ML estimates for possibly hypothetical materials (not simulated directly)

When BiO2 (bismuth dioxide) [Pnna] is calculated with ML-r2SCAN meta-GGA, the mean lattice thermal conductivity with one isotope of each element at 300 K by the Boltzmann equation in r2SCAN is 3.07 W/(m K).
We ran ML-r2SCAN+rVV10 on Pd3P2Se6S2 [P-3m1] (temperature: 300) and found that its mean lattice thermal conductivity with one isotope of each element at 300 K by the Boltzmann equation in r2SCAN is 1.52 W/(m K).
We ran ML-r2SCAN meta-GGA on CaTi2O5 [Pmmn] (at 300 K) and found that its isotopically pure lattice thermal conductivity is 5.9 W/(m K).
When CaTaSbO6 [P-31c] (at 300 K) is calculated with ML-r2SCAN meta-GGA, the isotopically pure lattice thermal conductivity is 6.5 W/(m K).
When NaGaH4 (sodium gallium hydride) [I41/amd] (at 300 K) is calculated with ML-r2SCAN meta-GGA, the isotopically pure lattice thermal conductivity is 2.18 W/(m K).
We ran ML-r2SCAN meta-GGA on Ca2As2S6 [P21/c] (at 300 K) and found that its isotopically pure lattice thermal conductivity is 1.06 W/(m K).
We ran ML-r2SCAN meta-GGA on VBi2AsO7 [P21/m] (at 300 K) and found that its isotopically pure lattice thermal conductivity is 1.46 W/(m K).
When Ba3Te2Se [P-3m1] (temperature: 300) is calculated with ML-r2SCAN+rVV10, the mean lattice thermal conductivity with one isotope of each element at 300 K by the Boltzmann equation in r2SCAN is 5.2 W/(m K).
When AgBi2O4 [P4/ncc] (at 300 K) is calculated with ML-r2SCAN meta-GGA, the isotopically pure lattice thermal conductivity is 3.5 W/(m K).
When ordered Sn0.75Ge1.25S3 [P21] is calculated with ML-r2SCAN meta-GGA, the mean lattice thermal conductivity with one isotope of each element at 300 K by the Boltzmann equation in r2SCAN is 0.67 W/(m K).
We ran ML-r2SCAN+rVV10 on MgBeSe2 [P-421m] (temperature: 300) and found that its mean lattice thermal conductivity with one isotope of each element at 300 K by the Boltzmann equation in r2SCAN is 16.5 W/(m K).
When Ra6AgSb3I4 [P4/nmm] (temperature: 300) is calculated with ML-r2SCAN+rVV10, the mean lattice thermal conductivity with one isotope of each element at 300 K by the Boltzmann equation in r2SCAN is 0.93 W/(m K).